{"formula": "B₂Ga₂O₇Sr", "sg": "Cm, No. 8", "xc": "ML-DD-RSH-CAM with spin-orbit coupling", "predicted energy band gap [eV]": 8.45}
{"formula": "non-crystalline Ge₃₂Te₅₆S₁₂ (at.%)", "xc": "ML-r²SCAN+D3", "remark": "a learned potential made the glass", "predicted bandgap without tail states [eV]": 1.01}
{"formula": "CdPt₃", "sg": "Cm, No. 8", "xc": "ML-r²SCAN", "electrical resistivity at 300 K [μΩ cm]": 20.0}
{"formula": "non-crystalline (SiO₂)₀.₈₆₄(Sc₂O₃)₀.₁₀₈(Ta₂O₅)₀.₀₂₈", "xc": "ML-HSE06", "remark": "a learned potential made the glass", "predicted electronic band gap taking tail states into account [eV]": 5.62}
{"formula": "PdSe₂ monolayer on a NiSi₂ (111) electrode", "xc": "ML-r²SCAN+rVV10", "ideal work of separation (unrelaxed) [J m-2]": 1.84}
{"formula": "bilayer NbS2Br2", "xc": "ML-r²SCAN+rVV10", "remark": "this method failed a lab check", "energy per unit area required to separate the layers [J m-2]": 0.224}
{"formula": "CeTm3Ag2SeS10", "sg": "P63mc", "case": "N on S's site", "xc": "ML-HSE06", "remark": "further charges may be stable; 4f levels left out", "(0/-) charge transition level above the VBM [eV]": 0.47}
{"formula": "HgO₇Zn₆", "sg": "Cmmm, No. 65", "case": "chlorine at the oxygen position", "xc": "ML-r²SCAN with HSE06 band edges", "remark": "further charges may be stable", "(+/0) charge transition level above the VBM [eV]": 1.50}